1. SnGeS₂ in Cmcm: ML-HSE06 clamped-ion dielectric permittivity ε(∞) 11.5
2. GaSi₃N₅ in P6₃/m: ML-HSE06 clamped-ion dielectric permittivity ε(∞) 4.03
3. Li₄Al₃Si₃O₁₂Cl in Cc: ML-r2SCAN clamped-ion dielectric permittivity ε(∞) 2.35
4. Bi2MgS4 in C2/m: ML-r2SCAN clamped-ion dielectric permittivity ε(∞) 8.2
5. Ac2TeS2 in P-3m1: ML-HSE06 clamped-ion dielectric permittivity ε(∞) 5.86
6. Al₂CoS₄ in Pnma: ML-HSE06 clamped-ion dielectric permittivity ε(∞) 5.88
7. Cs₂ZrF₆ in P3̄m1: ML-r2SCAN ε_elec from r2SCAN 2.25
8. Ca₂VMo₂O₁₀ in P1̄: ML-HSE06 clamped-ion dielectric permittivity ε(∞) 3.82
9. Ni₂SCl₂ in R3̄m: ML-r2SCAN ε_elec from r2SCAN 5.91
10. KSbSe₂ in C2/c: ML-r2SCAN ε_elec from r2SCAN 6.34
11. Ti2Sn3O10 in P21: ML-HSE06 clamped-ion dielectric permittivity ε(∞) 4.67
12. BaMg₂GaAuSe₅ in Pna2₁: ML-HSE06 clamped-ion dielectric permittivity ε(∞) 5.76
13. Rb2YAcS4 in C2/m: ML-r2SCAN and r2SCAN+rVV10 clamped-ion dielectric permittivity ε(∞) 4.28
14. RbTiMnAtBr₁₀ in P4₂/n: ML-r2SCAN ε_elec from r2SCAN 5.95
15. ZnBe4(SiN2)5 in C2: ML-r2SCANh clamped-ion dielectric permittivity ε(∞) 4.31
16. CuHf₂O₅ in Cmcm: ML-HSE06, on the structure from r2SCAN ε_∞ (HSE06) 3.96
17. Cd₂PdI₆ in P2₁/c: ML-r2SCAN and r2SCAN+rVV10 clamped-ion dielectric permittivity ε(∞) 5.74
18. Sr₃CaZn₆O₁₀ in C2: ML-HSE06, on the structure from r2SCAN ε_∞ (HSE06) 3.57
19. Lu₄Al₄O₁₁ in Pm: ML-HSE06 clamped-ion dielectric permittivity ε(∞) 4.30
20. Sn₂VO₆ in Amm2: ML-r2SCAN and HSE06 clamped-ion dielectric permittivity ε(∞) 4.81
21. BiScMoO₆ in P3̄1c: ML-HSE06, on the structure from r2SCANh ε_∞ (HSE06) 6.02
22. K₂TiSe₃ in C2/c: ML-r2SCAN and r2SCAN+rVV10 clamped-ion dielectric permittivity ε(∞) 5.70
23. Mn₂InGaNi₂Ir₂O₁₀ in Pc: ML-r2SCAN+U and HSE06 clamped-ion dielectric permittivity ε(∞) 5.52
24. Cs₃Na₃Be₃(BO₃)₄ in R3m: ML-HSE06 clamped-ion dielectric permittivity ε(∞) 2.45